Approximate values from a learned model (not first-principles results):

We ran ML-r2SCAN+rVV10 on the Zr3Ag4Zn2(021) surface (Cccm, No. 66) and found that its surface energy is 1.82 J/m².

We ran ML-r2SCAN on the CaZn2As2(10-11) surface (P-3m1, No. 164) (from the bulk band edges) and found that its ionization potential is 3.88 eV.

When a barium-on-calcium antisite defect in barium calcium tungstate (I4/m, No. 87) is calculated with ML-r2SCAN with HSE06 band edges (remark: further charges may be stable), the transition level above valence band (+1/0) is 1.13 eV.

We ran ML-r2SCAN+rVV10 on a cubic zirconia(110)/tetragonal copper gallium diselenide (101) stack, fit 2 (remark: this method failed a lab check) and found that its work of separation is 0.84 J/m².

When the SiAs4Se8(113) surface (P2/m, No. 10) is calculated with ML-r2SCAN, the surface energy is 0.10 J/m².

When a LaAl0.5Sc0.5O3/potassium niobate heterostructure (substrate: K0.5Na0.5TaO3(001)) is calculated with an ML model of a dielectric-dependent hybrid + SOC (remark: this method failed a lab check), the electron barrier from the first layer into the second is -3.40 eV.

We ran ML-RPBE on the RuPdGa6(201) surface (Cmmm, No. 65) and found that its adsorption energy of H by RPBE is -0.13 eV.

We ran ML-r2SCAN, quasi-harmonic to first order on BaSr3Mn3CoGe4 (P63/mmc, No. 194) and found that its mean linear thermal expansion at 300 K by r2SCAN is 14.5 10⁻⁶/K.